Estimates, from a fitted model

Columns: ML-estimated volume per atom V₀ [Å^3]; ML-estimated formation enthalpy [eV/atom]; ML-estimated hardness [HV]; ML-estimated highest phonon frequency [cm⁻¹]; ML-estimated room-temperature thermal conductivity [W/(m K)]
BrCa2O4P: 15.08 -3.1 304 1100 2.1
N4Se4O3: 17.34 0.19 151 1400 2.4
Rb2NaAs5H10O19: 12.71 -1.4 182 2200 1.2
Tb4P3: 23.5 -1.6 515 310 7.1
Rb4Ho3S14: 25.5 -1.3 204 460 1.4
YbSi2: 18.34 -0.55 455 400 21
SnRu: 18.12 -0.19 637 240 15
Ti0.8Ga0.2O2: 10.57 -3.1 989 840 3.7